formula  functional  remark  static dielectric constant
a-SiB0.886C0.371N0.6 (density 2.394 g/cm³)  ML-r²SCAN  a learned potential made the glass  13.6
amorphous Ge32Sb27Te30S11  ML-r²SCAN  a learned potential made the glass  34.2
amorphous Si56Zn10Te34  ML-r²SCAN  a learned potential made the glass  14.4
a-In–Sn–Zn–O (32.1 at.% In, 4.8 at.% Sn, 2.8 at.% Zn and 60.4 at.% O)  ML-r²SCAN  a learned potential made the glass  15.9